Predictions of a model fitted to DFT for real and hypothetical materials (not simulated directly)

At the ML-r²SCAN+rVV10 level, F-43m BeSe(111)A on Fd-3m Ge(111), fit 4 (remark: this method failed a lab check) shows a work of separation of 1.0 J/m².
At the ML-r²SCAN+rVV10 level, Nb4AlC3 (0001)/MgB9N (0001) (remark: this method failed a lab check) shows a work of separation of 4.3 J/m².
According to ML-r²SCAN+rVV10, YH2 (111)/NaCl (100) (remark: this method failed a lab check) has a work of separation of 0.3 J/m².
According to ML-r²SCAN+rVV10, Al (111)/CaMgC2O6 (10-11) (remark: this method failed a lab check) has a work of separation of 0.4 J/m².
According to ML-r²SCAN+rVV10, P-6m2 LiPd(10-11) on F-43m CdTe(110) (remark: this method failed a lab check) has a work of separation of 1.3 J/m².
According to ML-r²SCAN+rVV10, Pd (111)/Y2SiO5 (20-1) (remark: this method failed a lab check) has a work of separation of 1.2 J/m².
At the ML-r²SCAN+rVV10 level, P-3m1 CaMg2Bi2(0001) on Pm-3m SrTiO3(110) (remark: this method failed a lab check) shows a work of separation of 1.0 J/m².
At the ML-r²SCAN+rVV10 level, Imma BaAg2(011) on I-4 BAsO4(100) (remark: this method failed a lab check) shows a work of separation of 1.6 J/m².